Calculated results with some random noise added

| Compound | Symmetry | Case | Method | Remark | Result |
|---|---|---|---|---|---|
| wurtzite AlN | P63mc | first-neighbour pair formed by B occupying one Al site and the H_i defect | approximate HSE06 | - | E_B (neutral) 0.89 eV |
| α-Al2O3 | - | C atom occupying an Al site paired with a Mg atom occupying an Al site | approximate HSE06 | - | 0/-1 transition level relative to the CBM (downward) 3.02 eV |
| diamond cubic Si | - | Au_Si-H_i complex | approximate HSE06 | - | binding energy (Fermi level at the conduction band's bottom) 1.46 eV |
| monoclinic HfO2 | - | Ti on Hf's site next to a vacancy of O | approximate HSE06 | - | binding energy with pair and constituents neutral 1.02 eV |
| zircon, ZrSiO4 | - | substitutional Al on the Si sublattice paired with Y substituting for Zr | approximate HSE06 | - | position of the -1/-2 level above the VBM 1.05 eV |
| bulk 2H-MoS2 | - | Cl_S-F_S complex | approximate HSE06 | - | binding energy (positive if they attract) (Cl_S(0) + F_S(-1) → Cl_S–F_S(-1)) 0.46 eV |
| β-Si3N4 | - | O at an interstitial site directly beside B at a site normally held by Si | approximate HSE06 | B_Si–O_i(+1) can rearrange into a lower defect; B_Si–O_i(0) can rearrange into a lower defect; B_Si–O_i can rearrange into a lower defect | +1/0 level, VBM-referenced 0.47 eV |
| β-Ga2O3 | - | F_O-Fe_Ga pair | approximate HSE06 | - | binding energy of the complex formed via F_O(+1) + Fe_Ga(-1) → F_O–Fe_Ga(0) 0.58 eV |